Estimated by a model fitted to DFT

Compound & Space group & Case & Functional & Remark & Result \\
\hline
β-gallia & C2/m & F-for-O substitution complexed with interstitial vanadium & ML-estimated hybrid DFT (HSE06) & shallow levels aren't counted & (+4/+3) CTL above the VBM 1.58 eV \\
polar orthorhombic HfO2 & - & lithium at a hafnium site paired with a vacancy on the hafnium site & ML-estimated HSE06 & shallow levels aren't counted & ε(-2/-3) above the valence band maximum 1.97 eV \\
α-Al2O3 & - & Mo occupying one Al site paired with a single Zr atom replacing Al at nearest-neighbour distance & ML-estimated HSE06 & shallow levels aren't counted & +2/+1 thermodynamic level (from VBM) 3.8 eV \\
cubic BN & - & Ti_B substitution beside substitutional C on the B sublattice & ML-HSE06 & shallow levels aren't counted & ε(+2/+1) referenced to the valence band edge 2.86 eV \\